Wherever a method is named below, the value is a machine-learned estimate of what it would give, not a calculation or measurement. Some random noise has been added.

For reference, the ML-estimated HSE06 complex binding energy (energy released on pairing) for neutral pair from neutral constituents for the complex formed by As incorporated on the B sublattice and Si incorporated on the N sublattice in boron nitride (BN) (#216) is 3.5 eV.
For the binding energy (positive if they attract) (between neutral defects) for the Vac_As–Pd_In complex in CuAu-type InGaAs2 (alloy in an ordered configuration), the ML-estimated HSE06 value is 0.7 eV.
Going by ML-estimated HSE06, the binding energy (positive if they attract) (between neutral defects) for a defect pair of sulfur at an interstitial site and bismuth incorporated on the indium sublattice in ZB indium phosphide should be 1.4 eV.
The ML-estimated HSE06 result for the pairing energy (isolated neutral defects minus neutral pair, positive if bound) of O at a site normally held by S with the Sb-on-Mo substitution as its nearest neighbour in single-layer MoS₂ is about 0.7 eV.
Evaluating the complex binding energy for neutral defects (energy released on pairing) for a ruthenium–vacancy defect pair (Ru_i–V_O) in corundum (Al2O3) with ML-estimated HSE06 gives 4.4 eV.
Checked the ML-estimated HSE06 binding energy Eb (neutral defects, positive = bound) for the (Ru_In + Si_In) complex in zinc-blende InP and got 0.1 eV.
For a pair of adjacent defects in single-layer WSe₂ comprising Cl substituting for Se and the H_Se substitutional defect, ML-estimated HSE06 gives the complex binding energy (sum of the two neutral formation energies minus that of the neutral pair) as 1.5 eV.
We report the ML-estimated HSE06 pair binding energy (neutral defects, isolated defects minus complex) for a Sr–Pt defect pair (Sr_Ge–Pt_Ge) in α-quartz germanium dioxide as 2.4 eV.
